Values estimated by a neural network for materials that may not exist.

ML-DFT-r2SCAN gives SiPd5Al [P4/mmm, No. 123] a plasma frequency ωp of 4.9 eV.
ML-DFT-HSE06 gives an Al atom occupying a Be lattice site (Al_Be) in Be2C [Fm-3m, No. 225] (remark: further charges may be stable) a (0/+1) defect level above the top of the valence band of 1.9 eV.
ML-DFT-r2SCAN gives the (10-11) face of KPt2Se3 [R-3m, No. 166] (from the bulk band edges) an ionization potential (IP) of 4.7 eV.
an ML model of the study of adsorption in HSE06 (starting from r²SCAN's structures) predicts that the (001) face of FePd2Pt [P4/mmm, No. 123] has an E_ads(H) from HSE06 of -0.5 eV.
ML-DFT-r2SCAN predicts that YAg2 [I4/mmm, No. 139] has an intrinsic resistivity at 300 K of 11 μΩ-cm.
ML-r²SCAN+rVV10 with HSE06 band edges predicts that a CdTe(110) (F-43m)/Li2S(110) (Fm-3m) stack has a VBO (CdTe − Li2S) of 1.2 eV.
ML-DFT-r2SCAN gives GdAcO3 [C2/m, No. 12] a shear modulus μ of 50 GPa.
ML-DFT-r2SCAN predicts that YLaO3 [Pnma] has an effective mass of electrons of 3 m₀.
ML-r²SCAN+rVV10 gives amorphous indium-germanium-arsenic-antimony (9 at.% In, 13 at.% Ge, 56 at.% As and 22 at.% Sb) (remark: a learned potential made the glass) a mass density of 5.6 g/cm³.
ML-DFT-r2SCAN predicts that the (201) face of SrLaTe4 [Pmma, No. 51] has a surface energy γ of 0.4 J/m2.
ML-r²SCAN+rVV10 gives SmV2Te6 [P-1, No. 2] a bulk modulus B0 of 32 GPa.
ML-r²SCAN, from the Fermi surface gives Ba8N5 [C2/m, No. 12] a directionally averaged Drude plasma energy of 1.0 eV.
ML-r²SCAN+rVV10 gives Y2RuO5 [P4_2/m, No. 84] a predicted band gap of 0.6 eV.
ML-DFT-r2SCAN gives the (321) face of Zr4RhIr3 [Im-3m, No. 229] a surface energy γ of 1.7 J/m2.
ML-DFT-r2SCAN gives Fr3AsH6 [Fm-3m, No. 225] an effective mass of electrons of 0.5 m₀.
ML-r²SCAN+rVV10 gives P63mc MgTe(11-20) on P21/c Y2Si2O7(011) (remark: this method failed a lab check) an ideal work of separation of 0.9 J/m2.